# Estimates from a network trained on simulations for materials that may not exist (not calculations)

Calculations on an Al0.875In0.125P/Ga0.3125In0.6875P heterostructure on AlP(110) with ML-HSE06 + SOC (remark: this method failed a lab check) yield a VBO (In0.125Al0.875P − In0.6875Ga0.3125P) of -0.76 eV.

With ML-r²SCAN with HSE06 band edges, we obtain for an In(Cd) center in MgCd2S3 (Imm2) (remark: further charges may be stable) a donor level (+/0) above E_v of 2.75 eV.

Calculations on a N(O) center in RbBe2(HCrO4)(CrO4) (P-1) with ML-DFT-HSE06 (remark: further charges may be stable) yield an acceptor level (0/−) above E_v of 2.23 eV.

With ML-r²SCAN+rVV10, we obtain for the Bi(0001)/ML TiS3 junction an unrelaxed separation energy per unit area of 0.35 J/m².

Calculations on SrPd2(111)/V(111), lattice match 2 with ML-r²SCAN+rVV10 (remark: this method failed a lab check) yield a work per unit area to separate the interface into two free surfaces of 2.82 J/m².

With ML-r²SCAN with HSE06 band edges, we obtain for Pd on Cu's site in LaBiCu2O2Te2 (P4mm) (in the growth that favours it most) (remark: further charges may be stable) a formation energy with the Fermi level at midgap of 0.81 eV.

Calculations on Nd5Ta3Ti5Nb2O30 (R3) with ML-DFT-r2SCAN yield a clamped-ion permittivity ε_∞ computed with the r2SCAN functional of 5.42.

Calculations on the interface between Ta0.9La0.1O2.4 and 4H-SiC with ML-r²SCAN with hybrid band edges (remark: a learned potential made the glass; this method failed a lab check) yield an electron tunneling barrier of 0.37 eV.

Calculations on K3HRuBr8 (I4/mcm) with ML-r²SCAN+rVV10 yield a m_h of 3.07 m_e.

With ML-DFT-r2SCAN, we obtain for ordered In0.25Al0.75 (P3m1) a modulus of rigidity of 22.0 GPa.

Calculations on Cu2HgTiSe4 (I-42m) with ML-r²SCAN+rVV10 (remark: without LO-TO splitting) yield a highest-frequency Γ mode without LO–TO splitting of 324 1/cm.

Calculations on Cs3AsCl6 (P21/c) with ML-DFT-r2SCAN yield a clamped-ion permittivity ε_∞ computed with the r2SCAN functional of 2.97.